H6CoB4S6 is described by an ML-estimated longitudinal sound velocity of 4500 m/s.
Cr3Bi2Te2 is described by an ML-estimated Debye temperature of 170 K.